Estimates, from a fitted model

For each compound: ML-estimated elastic stiffness constant C12 [GPa]; ML-estimated compression modulus [GPa]; ML-estimated highest phonon frequency [THz]; ML-estimated melting point [K]
hexagonal Ce0.94Pr0.06 (No. 194), 16 21.9 5.6 821
Sb7Zn6, 32 55 6.0 813
Mn0.7733Fe0.1933Ga0.32P0.0133, 69 112 9.4 1340
Nb0.95Ta0.05, 130 173 6.6 2656
CaFI, 18 24.4 10 1148
Ba3Ti3Zn4Se3S10, 26 36.5 14 1348
CFe2Si2Tm, 110 167 20 1730
F4H3Li, 17 20.9 63 328
FeLi6Pd3, 44 57 12 787
rhombohedral Mn0.98Mg0.01Ca0.01Si0.75C0.25O3 (No. 167), 90 113 39 1404
AgCaF3, 51 70 12 1127
EuLiO2, 59 106 16 1915
MoSe1.94Te0.06, 47 46.5 11 1513
CuF8Ni3, 90 101 17 1361
Zr0.06Mn0.94, 46 136 10 1596
AgBiCl18Rb2Te3, 9 13.7 10 559